Output of a DFT surrogate for possibly hypothetical materials (not simulated directly):

ML-r2SCAN run on melt-quenched amorphous manganese-barium-boron (78 at.% Mn, 9 at.% Ba and 13 at.% B) (remark: a learned potential made the glass; the modulus is about 15% above a fully relaxed glass's) finished: Young's modulus = 69 GPa
ML-r2SCAN+rVV10 run on amorphous Zr61Al20Co19 oxide (remark: a learned potential made the glass) finished: Young's modulus = 137 GPa
ML-r2SCAN run on glassy tungsten-tantalum-silicon-boron (34 at.% W, 20 at.% Ta, 10 at.% Si and 36 at.% B) (remark: a learned potential made the glass; the modulus is about 15% above a fully relaxed glass's) finished: Young's modulus = 279 GPa
ML-r2SCAN+rVV10 run on glassy Zr28.4Ta4.2O67.4 (remark: a learned potential made the glass) finished: Young's modulus = 135 GPa
ML-r2SCAN+rVV10 run on amorphous Ir56Sc44 oxynitride with 62% N (remark: a learned potential made the glass) finished: Young's modulus = 128 GPa
ML-r2SCAN+rVV10 run on glassy Si24.2Sc15.5Sn3.5O13.7N43.2 (remark: a learned potential made the glass) finished: Young's modulus = 170 GPa
ML-r2SCAN+rVV10 run on glassy Al14La13.3Zr10.6O62.1 (remark: a learned potential made the glass) finished: Young's modulus = 108 GPa
ML-r2SCAN+rVV10 run on glassy Ti14.6Zr13Nb4.9O67.5 (remark: a learned potential made the glass) finished: Young's modulus = 123 GPa
ML-r2SCAN+rVV10 run on glassy Zr12.6Hf11.2Ti5.8Lu4.4O65.9 (remark: a learned potential made the glass) finished: Young's modulus = 135 GPa
ML-r2SCAN+rVV10 run on glassy Si20.9Y11.4Ca4.4O63.3 (remark: a learned potential made the glass) finished: Young's modulus = 83 GPa
ML-r2SCAN+rVV10 run on amorphous Zr79N11O10 at 2.475 g/cm³ (remark: a learned potential made the glass) finished: Young's modulus = 111 GPa
ML-r2SCAN+rVV10 run on melt-quenched amorphous barium-zirconium-arsenic (43 at.% Ba, 21 at.% Zr and 36 at.% As) (remark: a learned potential made the glass) finished: Young's modulus = 31 GPa
ML-r2SCAN+rVV10 run on glassy silicon-selenium-sulfur (72 at.% Si, 20 at.% Se and 8 at.% S) (remark: a learned potential made the glass) finished: Young's modulus = 61 GPa
ML-r2SCAN+rVV10 run on glassy Si26.5Al7.9B3.4O46.6N15.5 (remark: a learned potential made the glass) finished: Young's modulus = 110 GPa
ML-r2SCAN+rVV10 run on glassy Sn15.9Si10.7Al8O65.3 (remark: a learned potential made the glass) finished: Young's modulus = 103 GPa
ML-r2SCAN+rVV10 run on glassy Si21.1La11.1In3.6O64.2 (remark: a learned potential made the glass) finished: Young's modulus = 74 GPa
ML-r2SCAN+rVV10 run on glassy silicon-selenium (61 at.% Si and 39 at.% Se) (remark: a learned potential made the glass) finished: Young's modulus = 44 GPa
ML-r2SCAN+rVV10 run on amorphous Hf81Ti8Si7Ta4 oxide (remark: a learned potential made the glass) finished: Young's modulus = 139 GPa
ML-r2SCAN+rVV10 run on amorphous B50Si50 oxynitride with 25% N (remark: a learned potential made the glass) finished: Young's modulus = 67 GPa
ML-r2SCAN+rVV10 run on glassy Al27.7Ti7.3La3.5O61.5 (remark: a learned potential made the glass) finished: Young's modulus = 139 GPa
ML-r2SCAN+rVV10 run on glassy Ca22Ti18.7O59.3 (remark: a learned potential made the glass) finished: Young's modulus = 86 GPa
ML-r2SCAN+rVV10 run on amorphous Ge29S56Te15 (remark: a learned potential made the glass) finished: Young's modulus = 16 GPa
ML-r2SCAN run on melt-quenched amorphous iron-titanium-phosphorus (61 at.% Fe, 16 at.% Ti and 23 at.% P) (remark: a learned potential made the glass; the modulus is about 15% above a fully relaxed glass's) finished: Young's modulus = 148 GPa
ML-r2SCAN+rVV10 run on glassy Al16.8Mg12.8Hf7.6Nb2.8O60.1 (remark: a learned potential made the glass) finished: Young's modulus = 137 GPa
ML-r2SCAN+rVV10 run on melt-quenched amorphous niobium-silicon (67 at.% Nb and 33 at.% Si, mass density 2.176 g cm⁻³) (remark: a learned potential made the glass) finished: Young's modulus = 179 GPa
ML-r2SCAN+rVV10 run on glassy Lu20.6Hf9.9Zr6.2O63.2 (remark: a learned potential made the glass) finished: Young's modulus = 131 GPa
ML-r2SCAN+rVV10 run on glassy Ta16.3Bi12.6Ga2.7Hf1.7O66.8 (remark: a learned potential made the glass) finished: Young's modulus = 73 GPa
ML-r2SCAN+rVV10 run on glassy Ca22Si18.7O59.3 (remark: a learned potential made the glass) finished: Young's modulus = 72 GPa
ML-r2SCAN run on melt-quenched amorphous iron-lanthanum-boron (74 at.% Fe, 16 at.% La and 10 at.% B) (remark: a learned potential made the glass; the modulus is about 15% above a fully relaxed glass's) finished: Young's modulus = 82 GPa
ML-r2SCAN+rVV10 run on glassy Si20.8B8Hf5.9O65.3 (remark: a learned potential made the glass) finished: Young's modulus = 59 GPa
ML-r2SCAN+rVV10 run on amorphous Zr48La43Al9 oxide (remark: a learned potential made the glass) finished: Young's modulus = 106 GPa
ML-r2SCAN+rVV10 run on glassy germanium-tellurium-selenium-sulfur (24 at.% Ge, 30 at.% Te, 9 at.% Se and 37 at.% S) (remark: a learned potential made the glass) finished: Young's modulus = 17 GPa